About these data: all values are estimated by a machine-learned model of the named method and are neither calculated nor measured. Some random noise has been added.

[estimated HSE06 hybrid DFT] The pairing energy (neutral pair from neutral constituents, > 0 is attractive) for Hf on Si's site next to interstitial W in zinc-blende SiGe (F-43m, an ordered alloy) is 0.94 eV.
As for a Sn–B defect pair (Sn_Ge–B_Ge) in zinc-blende Si0.5Ge0.5 (long-range-ordered alloy), the pair binding energy (> 0 is attractive) for neutral pair from neutral constituents with estimated HSE06 hybrid DFT comes out at about 0.3 eV.
Method: estimated HSE06 hybrid DFT; property: association energy (neutral pair from neutral constituents, positive if bound); structure: a nearest-neighbor Mn_Si–Cr_i pair in Si; value: 2.7 eV.
For the total association energy (energy released when the vacancy and all dopants come together, all species neutral) for a single Te2MgV defect in diamond cubic silicon (Fd-3m), the estimated HSE06 hybrid DFT value is about 8.2 eV.
For the total binding energy (neutral cluster relative to all its separate neutral parts, positive if bound) of a vacant site bordered by two Be and one C in substitutional positions in Si, estimated HSE06 hybrid DFT yields about 3.08 eV.
According to estimated HSE06 hybrid DFT, the trap binding energy (last interstitial only, all species neutral, positive if trapped) for interstitial zinc trapped by a vacancy with four Be on neighbouring lattice sites in diamond cubic Si equals 2.9 eV.
The short answer is that the estimated HSE06 hybrid DFT total binding energy (neutral cluster relative to all its separate neutral parts, positive if bound) for a monovacancy with four C substituted in its first shell in diamond cubic elemental silicon is 2.3 eV.
For Mn on Si's site next to interstitial Zn in diamond cubic Si (Fd-3m), we find the estimated HSE06 hybrid DFT pairing energy (neutral defects, isolated defects minus complex) to be 2.5 eV.
The interstitial trapping energy obtained with estimated HSE06 hybrid DFT for the Co_i defect held at a vacant site bordered by four As in substitutional positions in diamond-cubic Ge (Fd-3m) (remark: all defects neutral) is about 2.4 eV.
The short answer is that the estimated HSE06 hybrid DFT overall cluster binding energy (all species neutral, positive when more stable than the fully separated parts) for a dopant-vacancy complex of composition Mg2AsV in silicon is 5.7 eV.
With exchange and correlation described by estimated HSE06 hybrid DFT, the attachment energy (one extra neutral interstitial joining a neutral cluster, positive if bound) for a single sodium interstitial added to the MgV cluster in diamond cubic Si (Fd-3m) is 1.9 eV.
For a Mo–Al defect pair (Mo_Si–Al_i) in elemental silicon (Si), the binding energy of the complex (neutral pair from neutral constituents, positive = bound) at the estimated HSE06 hybrid DFT level of theory is 2.48 eV.
If you need the binding energy Eb (energy released on pairing) for neutral pair from neutral constituents for interstitial H next to interstitial W in diamond-cubic Ge (Fd-3m), estimated HSE06 hybrid DFT gives 1.33 eV.
